These calculated values have been blurred a little, so none is exact

| Crystal | Symmetry | System | Theory | Remark | Result |
|---|---|---|---|---|---|
| θ-Al2O3 | - | substitutional Hf on the Al site (Hf_Al) | approximate HSE | - | transition level ε(+1/0) measured from the VBM 6 eV |
| monoclinic ordered Hf0.5Zr0.5O2 | Pc, monoclinic | La–Si defect pair (La_Zr–Si_Hf), an ordered alloy | approximate HSE | - | transition level ε(0/-1) measured from the VBM 1.1 eV |
| zinc-blende Si0.5Ge0.5 | F-43m, cubic | P–P defect pair (P_Ge–P_Ge), an ordered alloy | approximate HSE | P_Ge–P_Ge can rearrange into a lower defect | transition level ε(+2/+1) measured from the VBM 1.38 eV |
| monoclinic Ga2O3 | - | Fe–Li defect pair (Fe_Ga–Li_i) | approximate HSE | - | transition level ε(+2/+1) measured from the VBM 0.26 eV |
| Si | - | substitutional S dopant (S_Si) | approximate HSE | - | transition level ε(+1/0) measured from the VBM 0.69 eV |
| rhombohedral perovskite AlLaO3 | - | Hf–vacancy defect pair (Hf_Al–V_La) | approximate HSE | - | transition level ε(-1/-2) measured from the VBM 0.93 eV |
| 4H-SiC | P63mc | interstitial N next to interstitial O | approximate HSE | N_i–O_i can rearrange into a lower defect; the host may rearrange around N_i–O_i(+1) | transition level ε(+2/+1) measured from the VBM -0.05 eV |
| m-HfO2 | - | C–S defect pair (C_O–S_O) | approximate HSE | a level of C_O–S_O may be missing | transition level ε(+1/0) measured from the VBM 3.06 eV |